crystal, symmetry, case, method, remark, result
hexagonal Hf(0001)/cubic CuBr(110) stack, -, -, ML-r2SCAN+rVV10 with HSE06 band edges, this method failed a lab check, Ec − EF at the interface 0.78 eV
monoclinic PtAl₆SeS₉, "P2₁/c, #14", "H interstitial defect, in the growth that favours it most", ML-r2SCAN with HSE06 band edges, further charges may be stable, formation energy ΔEf with the Fermi level at the center of the bandgap 1.26 eV
Zn2HfO4, I41/a, -, ML-r2SCAN, -, bulk elastic modulus 179 GPa
Hf₃Mo/a-ZrO₂, -, -, ML-r2SCAN, a learned potential made the glass; this method failed a lab check, WF_eff 3.70 eV
Pd₂B on a Ge(001) substrate, -, -, ML-r2SCAN with HSE06 band edges, this method failed a lab check, Ec − EF at the interface 0.60 eV
monoclinic RuAu₂O₅, "P2, #3", -, ML-r2SCAN, -, modulus of elasticity in shear 36.8 GPa
tetragonal NbLuO₄, "I4₁/a, #88", "F-for-O substitution, in the growth that favours it most", ML-r2SCAN with HSE06 band edges, further charges may be stable, formation energy ΔEf with the Fermi level at the center of the bandgap -0.39 eV
KZr4Ti2Pd15Rh2, Pbam, -, ML-r2SCAN, -, ωp 2.74 eV
triclinic Lu₂Ba₃O₆, "P1̄, #2", -, ML-r2SCAN+rVV10, -, modulus of elasticity in shear 40.7 GPa
"AlₓGa₁₋ₓAs (x = 0.3125)–InₓAl₁₋ₓAs (x = 0.5) heterointerface, pseudomorphic on In₀.₅Al₀.₅As(001)", -, -, ML-HSE06 + spin-orbit coupling, this method failed a lab check, Ev(Al₀.₃₁₂₅Ga₀.₆₈₇₅As) - Ev(In₀.₅Al₀.₅As) 0.28 eV
monoclinic Zn₃Mo₂O₉(001)/hexagonal PdTe(101̄0), -, -, ML-r2SCAN+rVV10, this method failed a lab check, work of separation W_sep 0.42 J/m^2
orthorhombic IrBi₂O₅, "Cmcm, #63", "(100) surface plane, from the bulk band edges", ML-HSE06, -, ionization energy 5.01 eV
Im-3m Na(100) on I-42m Cu2HgSiTe4(001), -, -, ML-r2SCAN+rVV10 with HSE06 band edges, this method failed a lab check, Ec − EF at the interface 0.12 eV
orthorhombic ZrMg₂Se₄, "Pbam, #55", -, ML-HSE06, -, E_form -1.43 eV atom⁻¹
rhombohedral C₄Pd, "R3̄, #148", -, ML-r2SCAN, -, bulk elastic modulus 102 GPa
amorphous Si₀.₆₆Sc₀.₂₉Y₀.₀₅O₁.₈₃, -, -, an ML model of a learned potential, -, density 2.72 g/cc